Estimates, from a fitted model

Columns: ML-estimated fundamental band gap [electronvolts]; ML-estimated Debye temperature [kelvin]; ML-estimated thermal conductivity [W/(m K)]; ML-estimated melting point [K]
CrF14O2Sb2: 3.00, 214, 1.30, 384
Sr3Dy2(AsS4)4: 2.33, 247, 0.97, 1098
Rh1.88Ho0.12S3: 0.66, 382, 5.3, 1530
tetragonal BiTe2 (I4/mmm): 0.08, 147, 5.5, 839
C4H9Cl2Hf: 4.81, 239, 1.69, 433
Al4Mg7S12Se: 4.25, 415, 1.93, 1452
Cs2SnP2S1.5Se4.5: 2.19, 137, 0.473, 822
Rh1.88Cr0.12S3: 0.65, 395, 6.6, 1450